Estimates, from a fitted model

Table. ML-estimated compression modulus [GPa].
TbTi3Fe6PO19 180
K2Tm4P4S17 31.2
LiCoSb 66
hexagonal Os2N (P6_3/mmc, No. 194) 387
BaSr2NdTaO8 119
Bi3SbS7 33.2
GdCo3 115
CsMgF3 44.4
SrGa2Sb2 49.5
Na2Ca(TiO3)2 90
cubic RbFe4P12 (Im-3, No. 204) 137
Ga0.08Fe0.92S2H 37.2
CaSn(FeO3)2 (R-3) 164
NaNiAs (P4/nmm) 49.3
EuFe1.6Co0.4As2 46.4
cubic Tm2Os2O7 (Fd-3m, No. 227) 199
Mg0.54Fe0.46O 158
Eu0.79Ba0.21Te 37.0
Sr2GeH2O5 61
NiH2 (I4/mmm) 143
rhombohedral Na2Mg(RuO3)2 (R-3, No. 148) 101
cubic Cu2Os2O7 (Fd-3m, No. 227) 192
Cd0.8Be0.2Te 45.4
Ca2InReO6 162
NaLi3InHSe3 21.5
Sc2InPt 105
Fe6Sn 129
Ti2La2S2O5 112
NbGaCoC 194
Cs2ZnSiS4 19.9
EuIn5Ni 61
MgRu2 181